compound	space group	system	functional	remark	(0/−) level relative to the valence band maximum [eV]
Ac$_{3}$ScO$_{6}$	Cmc2$_{1}$, #36	zirconium-for-scandium substitution	ML-r²SCAN with HSE06 band edges	further charges may be stable	4.74
RbNa$_{2}$VTe$_{4}$	Ama2, #40	antisite vanadium on the sodium sublattice	ML-r²SCAN with HSE06 band edges	further charges may be stable	1.38
Na$_{2}$PdO$_{2}$	Immm, #71	antisite palladium on the sodium sublattice	ML-DD-RSH-CAM	further charges may be stable	3.35
PdTeO$_{4}$	C2/c, #15	nitrogen-for-oxygen substitution	ML-r²SCAN with HSE06 band edges	further charges may be stable	2.22
Ta$_{4}$Co$_{5}$As$_{5}$	I-4, #82	oxygen-for-arsenic substitution	ML-HSE	further charges may be stable	1.03
BaPdTeO$_{6}$	P312, #149	holmium-for-palladium substitution	ML-r²SCAN with HSE06 band edges	further charges may be stable; 4f levels left out	0.97
gallium monoarsenide	P6$_{3}$mc, #186	silicon-for-arsenic substitution	ML-HSE	further charges may be stable	0.03
Ag$_{2}$MgGeS$_{4}$	I-42m, #121	antisite silver on the magnesium sublattice	ML-HSE	further charges may be stable	0.42